Rough figures, taken from calculations and perturbed at random

| crystal | symmetry | system | functional | remark | result |
|---|---|---|---|---|---|
| wurtzite AlN | - | Sn in place of one Al atom | approximate HSE06 | - | ε(+1/-1) − E_V 3.79 eV |
| β-Si3N4 | P63/m | germanium on the silicon site beside a C_Si substitution | approximate HSE06 | the host may rearrange around C_Si–Ge_Si(-4); some electrons of C_Si–Ge_Si(-4) may be the host's own; C_Si–Ge_Si(-4) may not be converged | -2/-4 level relative to the VBM 5.33 eV |
| β-Ga2O3 | C2/m | complex of a nitrogen atom occupying an oxygen site and a Zn_Ga substitution | approximate HSE06 | - | (0/-1) level measured from the valence band maximum 1.89 eV |
| monoclinic HfO2 | - | empty O lattice site with the C_O substitutional defect as its nearest neighbour | approximate HSE06 | - | +4/0 level relative to the VBM 2.29 eV |
| α-quartz SiO2 | - | nearest-neighbor pair of F on the O site and C replacing an O atom | approximate HSE06 | the host may rearrange around C_O–F_O(+3); C_O–F_O(+3) may not be converged; C_O–F_O(+1) has rearranged away from the named sites | thermodynamic +3/+1 level above the valence band 0.68 eV |
| silicon | - | sulfur at a silicon site paired with a tin atom occupying a silicon site | approximate HSE06 | - | thermodynamic charge transition level (+2/+1) from the valence band 1.08 eV |
| cuprite Cu2O | - | Cl on O's site next to Zn on Cu's site | approximate HSE06 | the host may rearrange around Cl_O–Zn_Cu(-1); the host may rearrange around Cl_O–Zn_Cu(-2) | location of ε(-1/-2) above the valence band edge 2.34 eV |
| diamond (C) | - | Si_C substitution beside substitutional magnesium on the carbon sublattice | approximate HSE06 | - | thermodynamic +1/0 level above the valence band -0.03 eV |